Estimates, from a fitted model

For each compound: ML-estimated fundamental gap [electron volts]; ML-estimated thermal conductivity [W/(m K)]
Na₆CdS₄: 2.90 2.5